# Output of a DFT surrogate (not simulated directly)

Calculations on Y<sub>2</sub>TeSe<sub>2</sub> in Immm, no. 71 with ML-GW (G0W0@r²SCAN) yield an estimated band-gap energy (incl. SOC) of 2.56 eV.